Surrogate-model predictions

crystal & symmetry & case & functional & result \\
\hline
beta-gallium oxide & C2/m, no. 12 & Sr-Ga pair (Sr_Ga–Ga_i) & surrogate HSE06 & binding energy (positive if they attract) (Fermi level at mid-gap) 1.67 eV \\
wurtzite gallium nitride & - & Ca-Se pair (Ca_Ga–Se_N) & surrogate HSE06 & binding energy (positive if they attract) (Ca_Ga(0) + Se_N(+1) → Ca_Ga–Se_N(+1)) 0.22 eV \\
zinc-blende InP & F-43m & C on P's site next to interstitial C & ML-HSE06 & binding energy (positive if they attract) (C_P(-1) + C_i(0) → C_P–C_i(-1)) 1.16 eV \\
2H-aluminum nitride & - & La-Nb pair (La_Al–Nb_Al) & ML-HSE06 & binding energy (positive if they attract) (La_Al(0) + Nb_Al(0) → La_Al–Nb_Al(0)) 0.33 eV \\
rutile germanium dioxide & - & Sb-Te pair (Sb_Ge–Te_O) & ML-estimated HSE06 & binding energy (positive if they attract) (Sb_Ge(+1) + Te_O(+2) → Sb_Ge–Te_O(+3)) -0.76 eV \\
2H-tungsten diselenide & - & Be-Li pair (Be_W–Li_i) & ML-estimated HSE06 & binding energy (positive if they attract) (Fermi level at the valence band's top) 0.39 eV \\
monoclinic ordered Hf0.5Zr0.5O2 & Pc, no. 7 & Ga-Sc pair (Ga_Hf–Sc_Hf), an ordered alloy & ML-predicted HSE06 & binding energy (positive if they attract) (Fermi level at the host's own trapped hole's level) 0.73 eV \\
monoclinic zirconia & P21/c, no. 14 & Ti-Na pair (Ti_Zr–Na_i) & ML-estimated HSE06 & binding energy (positive if they attract) (Ti_Zr(+1) + Na_i(+1) → Ti_Zr–Na_i(+2)) 0.27 eV \\
beta-silicon nitride & - & Sb-vacancy pair (Sb_Si–V_Si) & ML-HSE06 & binding energy (positive if they attract) (Sb_Si(+1) + v_Si(-1) → Sb_Si–v_Si(0)) 1.64 eV \\
zinc-blende gallium antimonide & - & Cd-Cl pair (Cd_Ga–Cl_i) & surrogate HSE06 & binding energy (positive if they attract) (Cd_Ga(-1) + Cl_i(-1) → Cd_Ga–Cl_i(-2)) -0.1 eV \\
cubic gallium arsenide & - & Cl-H pair (Cl_As–H_i) & surrogate HSE06 & binding energy (positive if they attract) (between neutral defects) 1.79 eV \\
wurtzite ZnO & P63mc & Sn on Zn's site next to Ti on Zn's site & ML-HSE06 & binding energy (positive if they attract) (Sn_Zn(+1) + Ti_Zn(+1) → Sn_Zn–Ti_Zn(+2)) 0.05 eV \\
diamond cubic silicon & - & Ag-Se pair (Ag_Si–Se_Si) & ML-estimated HSE06 & binding energy (positive if they attract) (between neutral defects) 2.24 eV \\
cubic diamond (carbon) & - & H-N pair (H_i–N_i) & ML-estimated HSE06 & binding energy (positive if they attract) (between neutral defects) 3.65 eV \\
zinc-blende cadmium telluride & F-43m, no. 216 & C-N pair (C_i–N_i) & estimated HSE06 & binding energy (positive if they attract) (C_i(+1) + N_i(0) → C_i–N_i(+1)) 2.01 eV \\
alpha-alumina & - & As-Zr pair (As_O–Zr_Al) & estimated HSE06 & binding energy (positive if they attract) (between neutral defects) 3.63 eV \\